At the ML-r²SCAN level, BP (110) contacted by LaS shows an interface energy of 1.43 J/m².
According to ML-r²SCAN, InAs (110) contacted by Mo₃Os has an interface energy of 1.32 J/m².
At the ML-r²SCAN level, c-BN (110) contacted by TaSi₂ shows an interface energy of 4.03 J/m².
According to ML-r²SCAN, β-Ga₂O₃ (100) contacted by Sr has an interface energy of -5.07 J/m².
According to ML-r²SCAN, CdS (0001) contacted by La₅Si₃ has an interface energy of -2.53 J/m².
According to ML-r²SCAN, c-BN (110) contacted by TaPt₃ has an interface energy of 4.01 J/m².
According to ML-r²SCAN, Ge (111) contacted by PtSi has an interface energy of 0.57 J/m².
According to ML-r²SCAN, AlAs (110) contacted by LaZn₅ has an interface energy of 0.40 J/m².
At the ML-r²SCAN level, Si (001) contacted by TiAl₃ shows an interface energy of 1.06 J/m².
According to ML-r²SCAN, c-BN (110) contacted by Cr₃Ge has an interface energy of 4.07 J/m².
At the ML-r²SCAN level, AlSb (110) contacted by TiCr₂ shows an interface energy of 0.69 J/m².
According to ML-r²SCAN, Fe on 6H-SiC(000-1) has an interface energy of 4.30 J/m².
At the ML-r²SCAN level, ZrCu5 on 6H-SiC(000-1) shows an interface energy of 1.38 J/m².
At the ML-r²SCAN level, GaAs (110) contacted by TiCo₂ shows an interface energy of 0.98 J/m².
At the ML-r²SCAN level, β-Ga₂O₃ (001) contacted by Ti₂AlN shows an interface energy of -3.27 J/m².
According to ML-r²SCAN, LaPd5 on AlSb(001) has an interface energy of -0.69 J/m².
At the ML-r²SCAN level, SiGe (110) contacted by ScAl₃ shows an interface energy of 0.81 J/m².
According to ML-r²SCAN, Si (110) contacted by MgAu, with Ca segregation has an interface energy of 0.57 J/m².
At the ML-r²SCAN level, CdZnTe₂ (001) contacted by Au shows an interface energy of 0.62 J/m².
At the ML-r²SCAN level, InAlP₂ (001) contacted by ZrB₁₂ shows an interface energy of 1.27 J/m².
At the ML-r²SCAN level, c-BN (110) contacted by YIr shows an interface energy of 2.79 J/m².
At the ML-r²SCAN level, Zr3Co on GaN(0001) shows an interface energy of -1.31 J/m².
According to ML-r²SCAN, GaSb (110) contacted by HfPd₃ has an interface energy of 0.86 J/m².
At the ML-r²SCAN level, β-Ga₂O₃ (100) contacted by Dy shows an interface energy of -6.87 J/m².